Estimates for ideal, clean interfaces

According to ML-r2SCAN+rVV10, P63/mcm Sc5Ge3(0001) on F-43m GaP(111)B (remark: this method failed a lab check: work of separation) has an ideal work of separation (W_sep) of 2.8 J/m^2. At the ML-r2SCAN+rVV10 level, P63/mmc RhTe(10-10) on P-3m1 PtSe2(0001) shows an ideal work of separation (W_sep) of 0.36 J/m^2.